Machine-learning estimates, not calculations

| compound | method | remark | ideal work of separation [J/m²] |
|---|---|---|---|
| Rh(111) on HfGeTe4(010) | ML-r2SCAN+rVV10 | this method failed a lab check: work of separation | 1.7 |
| TiO(201) on Mo2N(001) | ML-r2SCAN+rVV10 | - | 3.2 |